- LuRh3P (Pm-3m), (110) surface: ML-DFT (r2SCAN) workfunction 4.2 eV
- silicon hafnium boron oxide glass (Hf/(Si+Hf+B) = 0.38, B/(Si+Hf+B) = 0.2): ML-r²SCAN+rVV10 (remark: a learned potential made the glass) energy of formation from the elements -3.1 eV/atom